Surrogate-model predictions

surrogate r²SCAN+rVV10 predicts that I-4 Zr3Te(101) on R-3m Al4C3(0001) (remark: this method failed a lab check: work of separation) has an ideal work of separation of 1.51 J/m2. surrogate r²SCAN+rVV10 predicts that Ta4AlC3(0001) on a Si(100) substrate (remark: this method failed a lab check: work of separation) has an ideal work of separation of 3.86 J/m2. surrogate r²SCAN+rVV10 predicts that AuSn(10-11) on an Y5Ge3(10-10) substrate has an ideal work of separation of 2.73 J/m2. surrogate r²SCAN+rVV10 predicts that Fm-3m Al(110) on Fd-3m Ge(111) (remark: this method failed a lab check: work of separation) has an ideal work of separation of 1.72 J/m2.